Estimated by a model fitted to DFT

Fm-3m Ir2P(110) on Cmc21 HfGeTe4(010) by estimated r2SCAN+rVV10 (remark: this method failed a lab check: work of separation) -> ideal work of separation 1.08 J/m^2
fcc Pt(110) on a bcc Cr(110) substrate by estimated r2SCAN+rVV10 -> ideal work of separation 5.24 J/m^2
Nb(110)/LaInO3(010) stack by estimated r2SCAN+rVV10 (remark: this method failed a lab check: a work of adhesion's change between two substrates) -> ideal work of separation 3.38 J/m^2
hexagonal TiB2(10-11) on a hexagonal Mg(0001) substrate by estimated r2SCAN+rVV10 -> ideal work of separation 2.25 J/m^2
hexagonal Ru2B3(10-12) on an AlB2-type YbSi2(11-20) substrate by estimated r2SCAN+rVV10 -> ideal work of separation 3.03 J/m^2
cubic TiN(100) on a fcc Au(110) substrate by estimated r2SCAN+rVV10 -> ideal work of separation 1.57 J/m^2
zinc-blende AlSb(111)A on a rhombohedral Fe2O3(0001) substrate by estimated r2SCAN+rVV10 -> ideal work of separation 2.16 J/m^2
Pb(111) on Mo-ended SrMoO3(001) (cubic perovskite structure) by estimated r2SCAN+rVV10 (remark: this method has passed no lab check, and failed one on pairs that react) -> ideal work of separation 0.98 J/m^2
CsCl-type ThTe(110) on a cubic LaTe(100) substrate by estimated r2SCAN+rVV10 -> ideal work of separation 0.94 J/m^2
hexagonal Be(0001) on a L12 ThRh3(111) substrate by estimated r2SCAN+rVV10 -> ideal work of separation 4.08 J/m^2
cubic Co2MnSi(111) on a hcp Lu(0001) substrate by estimated r2SCAN+rVV10 -> ideal work of separation 4.15 J/m^2
hexagonal SrAg5(11-21) on an orthorhombic K2S3(010) substrate by estimated r2SCAN+rVV10 (remark: this method failed a lab check: work of separation) -> ideal work of separation 1.35 J/m^2